Learned estimates of DFT results (not calculations):

We ran ML-DFT (r2SCAN) on Cr₃FeCo₈Pd₄N₄ (R-3m) and found that its shear modulus is 93 GPa.